Machine-learning estimates for materials that may not exist:

We ran ML-r2SCAN with HSE06 band edges on Nd on Cd's site in CdGeP2 (I-42d) (in the growth that favours it most) (remark: further charges may be stable) and found that its defect formation energy with E$_F$ halfway between the VBM and CBM is 1.99 eV.
We ran ML-r2SCAN with HSE06 band edges on HfNi$_2$Ga on an InGaP$_2$(001) substrate (remark: this method failed a lab check) and found that its electron barrier height is 0.70 eV.
We ran ML-r2SCAN meta-GGA on CaSrAg2Se2F2 (P4mm) and found that its ε$_s$ is 17.9.
When iodine on the selenium site ($\mathrm{I_{Se}}$) in DyBiSe$_3$ (#160) is calculated with ML-HSE06 hybrid DFT (remark: further charges may be stable; 4f levels left out), the donor level (0/1+) above E$_v$ is 1.59 eV.
We ran ML-HSE06 hybrid DFT on amorphous Si$_{16.1}$Al$_{14.3}$Sc$_{4.5}$Y$_{2.6}$O$_{58.7}$N$_{3.7}$ (remark: a learned potential made the glass) and found that its estimated electronic band gap taking tail states into account is 4.99 eV.
We ran ML-r2SCAN meta-GGA on ThCu$_3$Pd$_3$ (#59) and found that its ħω_p is 3.68 eV.
We ran ML-r2SCAN+rVV10 on amorphous Al50Hf42Ta6Sr2 oxide (remark: a learned potential made the glass) and found that its per-atom formation energy is -3.44 eV/atom.
When the VTe$_2$/ML Sb$_2$Te$_3$ junction is calculated with ML-r2SCAN+rVV10, the work of adhesion W$_{adh}$ for rigid separation is 0.27 J m⁻².